BFKO4P (space group Cc); ML-r²SCAN; maximum ωLO(Γ): 1312 cm⁻¹
K2RuSi6O15 (space group P-1); ML-r²SCAN; maximum ωLO(Γ): 1233 cm⁻¹